ML estimates for known or invented materials (not simulated directly):

Compound & Space group & Theory & Modulus of elasticity in shear [GPa] \\
\hline
ordered Ba₀.₂₅Sr₀.₂₅Ca₀.₅Al₂O₄ & Pmn2₁, orthorhombic & ML-r²SCAN & 52 \\